Estimates from a network trained on simulations for known or invented materials

When amorphous P2O5–BaO–SiO2–GeO2 (37.9 mol% P2O5, 29 mol% BaO, 16.6 mol% SiO2, 16.6 mol% GeO2) is calculated with ML-r²SCAN+rVV10 (remark: a learned potential made the glass), the Young's modulus is 43.4 GPa. When amorphous Co48Si22B22Nb8 is calculated with ML-DFT-r2SCAN (remark: a learned potential made the glass; the modulus is about 15% above a fully relaxed glass's), the Young's modulus is 206 GPa.